{"formula": "caesium manganese fluoride", "sg": "Fm-3m, #225", "case": "(100) face", "xc": "ML-r2SCAN", "surface energy [J m⁻²]": 0.39}